Machine-learning estimates, not calculations

{"formula": "monoclinic HfO2", "sg": "P21/c", "case": "single Lu atom replacing Hf and Sn occupying one Hf site on neighbouring sites", "xc": "surrogate HSE06", "binding energy with the Fermi level at mid-gap [eV]": 0.06}
{"formula": "4H-SiC", "case": "complex of Te replacing a Si atom and a Li atom at an interstitial site", "xc": "ML-HSE06", "remark": "shallow levels aren't counted", "ε(+3/+1) − E_V [eV]": 1.51}
{"formula": "α-Al2O3", "sg": "R-3c", "case": "first-neighbour pair formed by Si on the Al sublattice and one N atom in an interstitial position", "xc": "estimated HSE06", "remark": "shallow levels aren't counted", "0/-2 charge-state transition energy above the VBM [eV]": 6.93}
{"formula": "hexagonal GaN", "case": "Mn_i defect next to the Ge-on-Ga substitution", "xc": "ML-predicted HSE06", "remark": "shallow levels aren't counted", "ε(+1/0) − E_V [eV]": 3.12}